{"formula": "(101̄0)-oriented hexagonal Si₃Rh surface", "sg": "P6₃/mmc", "xc": "ML-r2SCAN", "work function [eV]": 4.72}